Within ML-r2SCAN+rVV10, glassy (Nb₂O₅)₀.₆₆₇(TeO₂)₀.₃₃₃ (remark: a learned potential made the glass) is found to have a material density of 4.47 g/cm3.
Within ML-r2SCAN+rVV10, amorphous Zr54Bi46 oxide (remark: a learned potential made the glass) is found to have a material density of 6.98 g/cm3.
amorphous Ni49N21P30 was studied in ML-r²SCAN (remark: a learned potential made the glass), where its material density equals 5.74 g/cm3.
glassy W₂₄N₇₆ (at.%) was studied in ML-r²SCAN (remark: a learned potential made the glass), where its material density equals 7.52 g/cm3.
Within ML-r2SCAN+rVV10, glassy Sb₂₄Se₁₅S₆₁ (at.%) (remark: a learned potential made the glass) is found to have a material density of 3.65 g/cm3.
Within ML-r²SCAN, a-Fe₄₅Mg₃₂P₂₃ (at.%) (remark: a learned potential made the glass) is found to have a material density of 4.53 g/cm3.
glassy Ge₄₁B₇Te₃₂Se₂₀ (at.%) was studied in ML-r2SCAN+rVV10 (remark: a learned potential made the glass), where its material density equals 5.02 g/cm3.
Within ML-r2SCAN+rVV10, amorphous Ge30Ga10Se28Te32 (remark: a learned potential made the glass) is found to have a material density of 5.04 g/cm3.